Neural-network predictions for possibly hypothetical materials (not first-principles results):

ML-r²SCAN+rVV10 with HSE06 band edges predicts that LaYO₃(001) [Pnma] with a Si₃N₄(10-10) [P31c] overlayer, lattice match 2 has an E_v(Si₃N₄) - E_v(LaYO₃) of 1.71 eV. ML-r²SCAN+rVV10 with HSE06 band edges gives I4/mmm Ca4P2O(001) on Cc Ga2Se3(010) an E_v(Ca₄P₂O) - E_v(Ga₂Se₃) of 0.39 eV.